Surrogate-model predictions

Ce(001) on TiSi2(010) (C49 structure) by ML-predicted r2SCAN+rVV10 (remark: this method has passed no lab check, and failed one on pairs that react) -> work of separation W_sep 2.74 J m⁻²
Zr(0001)/WO3(−101) stack by ML-predicted r2SCAN+rVV10 (remark: this method failed a lab check: a work of adhesion's change between two substrates) -> work of separation W_sep 2.59 J m⁻²
Sc2C(01-11) deposited on LaSb(100) by ML-predicted r2SCAN+rVV10 -> work of separation W_sep 1.4 J m⁻²
Zr(0001) deposited on B13C2(0001) by ML-predicted r2SCAN+rVV10 -> work of separation W_sep 5.02 J m⁻²
ThSe(100) deposited on InGaSb2(001) [zincblende (100)] by ML-predicted r2SCAN+rVV10 (remark: this method failed a lab check: work of separation) -> work of separation W_sep 1.23 J m⁻²
Ta2C(0001) deposited on Y5Si3(0001) by ML-predicted r2SCAN+rVV10 -> work of separation W_sep 3.6 J m⁻²
GaAs(100) deposited on Si3Ge(210) [diamond structure (310)] by ML-predicted r2SCAN+rVV10 -> work of separation W_sep 1.95 J m⁻²
Ti3AlC(100) deposited on NiSb2(101) by ML-predicted r2SCAN+rVV10 -> work of separation W_sep 2.24 J m⁻²
Nb3Sn(100) deposited on Gd2BiO2(001) by ML-predicted r2SCAN+rVV10 -> work of separation W_sep 3.05 J m⁻²
Pd(111)/ZrSi2(001) stack by ML-predicted r2SCAN+rVV10 (remark: this method has passed no lab check, and failed one on pairs that react) -> work of separation W_sep 4.33 J m⁻²
Ta2AlC(0001) deposited on PrB6(111) by ML-predicted r2SCAN+rVV10 -> work of separation W_sep 4.29 J m⁻²
Fm-3m Au(111) on Pm-3m AuZn(111) by ML-predicted r2SCAN+rVV10 -> work of separation W_sep 2.16 J m⁻²
TiAl3(001) deposited on BaZnOS(010) by ML-predicted r2SCAN+rVV10 (remark: this method failed a lab check: work of separation) -> work of separation W_sep 1.08 J m⁻²
MgAl2C2(10-11) deposited on RbTbSe2(10-11) by ML-predicted r2SCAN+rVV10 -> work of separation W_sep 0.56 J m⁻²
LiNbO2(0001) deposited on B6P(0001) by ML-predicted r2SCAN+rVV10 -> work of separation W_sep 0.87 J m⁻²
YIr2(110) deposited on ZrCoBi(110) by ML-predicted r2SCAN+rVV10 (remark: this method failed a lab check: work of separation) -> work of separation W_sep 3.28 J m⁻²
Mo3Si(111) deposited on Al(100) by ML-predicted r2SCAN+rVV10 -> work of separation W_sep 3.59 J m⁻²
Bi2S3(100) deposited on MgV2O6(001) by ML-predicted r2SCAN+rVV10 -> work of separation W_sep 0.33 J m⁻²
Fm-3m PtIn2(110) on Cmcm BaPdS2(110) by ML-predicted r2SCAN+rVV10 (remark: this method failed a lab check: work of separation) -> work of separation W_sep 0.71 J m⁻²
AlAs(100) deposited on perovskite CaSnO3(010) by ML-predicted r2SCAN+rVV10 -> work of separation W_sep 2.44 J m⁻²
P21/m ZrTe3(001) on P-3m1 MgBe2N2(0001) by ML-predicted r2SCAN+rVV10 (remark: this method failed a lab check: work of separation) -> work of separation W_sep 0.33 J m⁻²
Fm-3m Cu(110) on P63mc CdSe(11-20) by ML-predicted r2SCAN+rVV10 (remark: this method failed a lab check: work of separation) -> work of separation W_sep 1.39 J m⁻²
Gd2BiO2(101) deposited on CaZnF4(001) by ML-predicted r2SCAN+rVV10 (remark: this method failed a lab check: work of separation) -> work of separation W_sep 1.34 J m⁻²
TiW(111) [bcc (111)] deposited on CaO2(001) by ML-predicted r2SCAN+rVV10 (remark: this method failed a lab check: work of separation) -> work of separation W_sep 9.27 J m⁻²
Al(001) on NaTaO3(001) (orthorhombic perovskite structure) by ML-predicted r2SCAN+rVV10 (remark: this method failed a lab check: a work of adhesion's change between two substrates) -> work of separation W_sep 1.09 J m⁻²
FePd(001) deposited on cubic NbN(100) by ML-predicted r2SCAN+rVV10 -> work of separation W_sep 3.86 J m⁻²
ScRh3(111) deposited on HoTl(110) by ML-predicted r2SCAN+rVV10 -> work of separation W_sep 3.26 J m⁻²
Nb5Ge3(110) deposited on rhombohedral InSe(0001) by ML-predicted r2SCAN+rVV10 (remark: this method failed a lab check: work of separation) -> work of separation W_sep 1.78 J m⁻²
Li2AgSb(110) deposited on cubic ZnS(110) by ML-predicted r2SCAN+rVV10 -> work of separation W_sep 0.62 J m⁻²
MgBr2(0001) deposited on Al6Ge5(11-20) by ML-predicted r2SCAN+rVV10 -> work of separation W_sep 0.18 J m⁻²
I-42m Cu2ZnGeS4(110) on F-43m YNiBi(110) by ML-predicted r2SCAN+rVV10 -> work of separation W_sep 1.42 J m⁻²
WC(10-10) deposited on CoB(001) by ML-predicted r2SCAN+rVV10 -> work of separation W_sep 4.46 J m⁻²